{"compound": "Sc₄TiO₈", "space_group": "R-3m", "method": "ML-r2SCAN, quasi-harmonic to first order", "α_V/3 at 300 K (r2SCAN) [ppm/°C]": 9.2}